Within ML-HSE06 with spin–orbit coupling, the In0.4375Al0.5625As0.625P0.375/Ge interface on Ge0.90625Sn0.09375(001) (remark: this method failed a lab check) is found to have a VBM of In0.4375Al0.5625As0.625P0.375 relative to Ge of -1.04 eV. Bi(AsO3F)(IO3) (space group P21/c) was studied in ML-r²SCAN+rVV10, where its G equals 27.1 GPa.